Q: What does ML-DFT (r2SCAN) give for orthorhombic CaAlPO5 (Fdd2, orthorhombic)?
A: The Debye temp. (from avg. phonon frequency) is 938 K.

Q: What does ML-r2SCAN+rVV10 give for tetragonal Na4I3H (I-42m, tetragonal)?
A: The Debye temp. (from avg. phonon frequency) is 336 K.

Task: estimate the ML-DFT (r2SCAN) result for orthorhombic barium magnesium fluoride (BaMgF4) (Cmc21, orthorhombic).
Answer: Debye temp. (from avg. phonon frequency) 483 K

Q: What does ML-r2SCAN+U give for NiMoO4 (P2/c)?
A: The Debye temp. (from avg. phonon frequency) is 753 K.

Q: What does ML-r2SCAN+rVV10 give for monoclinic BaLaAuTe3 (Pm, monoclinic)?
A: The Debye temp. (from avg. phonon frequency) is 162 K.

Task: estimate the ML-r2SCAN+rVV10 result for triclinic MnGaCl2O2F4 (P-1, triclinic).
Answer: Debye temp. (from avg. phonon frequency) 597 K

Task: estimate the ML-DFT (r2SCAN) result for orthorhombic Co6Mn5Si (Cmmm, orthorhombic).
Answer: Debye temp. (from avg. phonon frequency) 466 K

Q: What does ML-DFT (r2SCAN) give for NbP2 (C2/m)?
A: The Debye temp. (from avg. phonon frequency) is 543 K.

Task: estimate the ML-DFT (r2SCAN) result for orthorhombic Mn3N (Pnma, orthorhombic).
Answer: Debye temp. (from avg. phonon frequency) 492 K

Task: estimate the ML-DFT (r2SCAN) result for tetragonal CsHgSb (I4/mmm, tetragonal).
Answer: Debye temp. (from avg. phonon frequency) 134 K

Task: estimate the ML-DFT (r2SCAN) result for Cr2(ZrN2)3 (R-3c).
Answer: Debye temp. (from avg. phonon frequency) 736 K

Q: What does ML-DFT (r2SCAN) give for rhombohedral RbBe2(AuO3)F2 (R32, rhombohedral)?
A: The Debye temp. (from avg. phonon frequency) is 789 K.

Task: estimate the ML-DFT (r2SCAN) result for triclinic C11H14O3 (P1, triclinic).
Answer: Debye temp. (from avg. phonon frequency) 2153 K

Q: What does ML-r2SCAN+U give for triclinic Ca6MnCe(GaO3)6 (P-1, triclinic)?
A: The Debye temp. (from avg. phonon frequency) is 630 K.

Q: What does ML-DFT (r2SCAN) give for orthorhombic YTa2PC (Cmcm, orthorhombic)?
A: The Debye temp. (from avg. phonon frequency) is 515 K.

Task: estimate the ML-r2SCAN+rVV10 result for ThRhP (F-43m).
Answer: Debye temp. (from avg. phonon frequency) 293 K